Approximate values from a learned model (not simulated directly):

an ML model of a dielectric-dependent hybrid + SOC predicts that the junction between Ba0.5Pb0.5HfO3 and SrSnO3, pseudomorphic on PrScO3(001) (remark: this method failed a lab check) has an electron barrier from the first layer into the second layer of -0.88 eV.